Estimates, from a fitted model

For each compound: ML-estimated bandgap [eV]; ML-estimated Debye temperature Θ_D [K]; ML-estimated volume per atom V₀ [Å^3]; ML-estimated formation enthalpy [eV/atom]
Rb2LiTlCl6: 3.3 175 26.8 -1.71
lithium ytterbium sulfide: 2.7 304 19.59 -2.03
Sm2TeSe2: 1.6 206 29.6 -1.98
tetragonal MnCl1.5O0.5 (P4_2/mnm, tetragonal): 2.8 236 20.0 -1.58
Pr0.4Lu0.6VO4: 3.4 392 13.70 -3.13
Sn1.01In0.01S0.0002Ga0.0098Te: 0.25 196 31.8 -0.30
La6Mo7.2W0.8O33: 3.7 319 14.58 -2.68
Zn0.1Mn2.9O4: 2.2 491 10.80 -2.04
NaFe0.25Co0.75W2O8: 2.2 358 12.07 -2.08
KAu(ClO3)4: 3.1 204 15.61 -0.28
VCuP2S6: 1.0 241 20.0 -0.54
PbCl1.4Br0.6: 4.1 139 26.9 -1.18
Tb0.8ScNd0.2O3: 5.5 522 12.62 -3.91
K2FeSi3Se8: 2.1 188 27.1 -0.83
Ba1.7Sr0.3CdS3: 2.9 236 27.5 -1.87
Gd4S3O4: 2.6 318 17.52 -3.14